Estimated by a model fitted to DFT

HfO2 (Pca21), substitutional Na on the Hf sublattice paired with a Sr_Hf substitution
functional: ML-predicted HSE06
binding energy (positive if they attract) (Na_Hf(-1) + Sr_Hf(-2) → Na_Hf–Sr_Hf(-3)): 0.48 eV